# ML estimates for possibly hypothetical materials

When Ir3Mg on amorphous HfO2 is calculated with ML-DFT (r2SCAN) (remark: a learned potential made the glass), the unrelaxed work of separation is 2.8 J/m².
We ran ML-DFT (r2SCAN) on crystalline Zr3Nb/amorphous Al2O3, with 4.5 interfacial O atoms per nm² (remark: a learned potential made the glass) and found that its unrelaxed work of separation is 2.7 J/m².
When Nb3Re on amorphous SiO2 is calculated with ML-DFT (r2SCAN) (remark: a learned potential made the glass), the unrelaxed work of separation is 2.3 J/m².
When crystalline CrNi on amorphous SiO2 is calculated with ML-DFT (r2SCAN) (remark: a learned potential made the glass), the unrelaxed work of separation is 1.5 J/m².
We ran ML-DFT (r2SCAN) on Pd3In/amorphous ZrO2 (remark: a learned potential made the glass) and found that its unrelaxed work of separation is 0.9 J/m².
We ran ML-DFT (r2SCAN) on LuPt/amorphous HfO2, with 7 interfacial O atoms per nm² (remark: a learned potential made the glass) and found that its unrelaxed work of separation is 4.0 J/m².
We ran ML-DFT (r2SCAN) on largely disordered Cu3Ba/amorphous Al2O3, with 2 interfacial O atoms per nm² (remark: a learned potential made the glass) and found that its unrelaxed work of separation is 2.2 J/m².
We ran ML-DFT (r2SCAN) on crystalline FeCrN2/amorphous HfSiO4 (remark: a learned potential made the glass) and found that its unrelaxed work of separation is 1.1 J/m².